Estimated by a model fitted to DFT

wurtzite gallium mononitride in P6<sub>3</sub>mc, Ba-Mg pair (Ba<sub>Ga</sub>–Mg<sub>Ga</sub>) | surrogate HSE06 hybrid DFT | complex binding energy (> 0 is attractive) for neutral pair from neutral constituents 1.26 eV
zinc-blende GaAs in F-43m, Ag on Ga's site next to Sn on Ga's site | surrogate HSE06 hybrid DFT | complex binding energy (> 0 is attractive) for neutral pair from neutral constituents 1.45 eV
zincblende SiGe, Ga-Sn pair (Ga<sub>Ge</sub>–Sn<sub>Ge</sub>), compositionally ordered alloy | ML-predicted HSE06 hybrid DFT | complex binding energy (> 0 is attractive) for neutral pair from neutral constituents 0 eV
β-Ga2O3 in C2/m, interstitial Cl next to interstitial Na | ML-predicted HSE06 hybrid DFT | complex binding energy (> 0 is attractive) for E<sub>F</sub> at midgap -0.07 eV
anatase TiO2 in I41/amd, Ca on Ti's site next to interstitial Li | ML-HSE06 hybrid DFT | complex binding energy (> 0 is attractive) for neutral pair from neutral constituents 2.47 eV
monoclinic zirconium(IV) oxide in P2<sub>1</sub>/c, La-Zr pair (La<sub>Zr</sub>–Zr<sub>i</sub>) | ML-HSE06 hybrid DFT | complex binding energy (> 0 is attractive) for La<sub>Zr</sub><sup>-</sup> + Zr<sub>i</sub><sup>-</sup> -> (La<sub>Zr</sub>–Zr<sub>i</sub>)<sup>2-</sup> 0.25 eV
HfO<sub>2</sub> (hafnium(IV) oxide) in Pca2<sub>1</sub>, Cu-vacancy pair (Cu<sub>Hf</sub>–V<sub>Hf</sub>) | ML-estimated HSE06 hybrid DFT | complex binding energy (> 0 is attractive) for Cu<sub>Hf</sub><sup>2-</sup> + V<sub>Hf</sub><sup>4-</sup> -> (Cu<sub>Hf</sub>–V<sub>Hf</sub>)<sup>6-</sup> -0.48 eV
4H-carborundum in P6<sub>3</sub>mc, Pd-Sc pair (Pd<sub>C</sub>–Sc<sub>Si</sub>) | ML-estimated HSE06 hybrid DFT | complex binding energy (> 0 is attractive) for E<sub>F</sub> at the CBM -0.35 eV
theta-aluminum(III) oxide, Sr-Co pair (Sr<sub>Al</sub>–Co<sub>i</sub>) | ML-estimated HSE06 hybrid DFT | complex binding energy (> 0 is attractive) for Sr<sub>Al</sub><sup>-</sup> + Co<sub>i</sub><sup>2+</sup> -> (Sr<sub>Al</sub>–Co<sub>i</sub>)<sup>+</sup> 1.39 eV
c-diindium trioxide, Li-Mo pair (Li<sub>In</sub>–Mo<sub>In</sub>) | ML-HSE06 hybrid DFT | complex binding energy (> 0 is attractive) for Li<sub>In</sub><sup>2-</sup> + Mo<sub>In</sub><sup>2+</sup> -> (Li<sub>In</sub>–Mo<sub>In</sub>)<sup>0</sup> 1.83 eV
diamond cubic elemental silicon, Cr-K pair (Cr<sub>i</sub>–K<sub>i</sub>) | surrogate HSE06 hybrid DFT | complex binding energy (> 0 is attractive) for neutral pair from neutral constituents 0.31 eV
low quartz (silicon(IV) oxide), C-Cd pair (C<sub>Si</sub>–Cd<sub>Si</sub>) | ML-predicted HSE06 hybrid DFT | complex binding energy (> 0 is attractive) for C<sub>Si</sub><sup>0</sup> + Cd<sub>Si</sub><sup>-</sup> -> (C<sub>Si</sub>–Cd<sub>Si</sub>)<sup>-</sup> 1.24 eV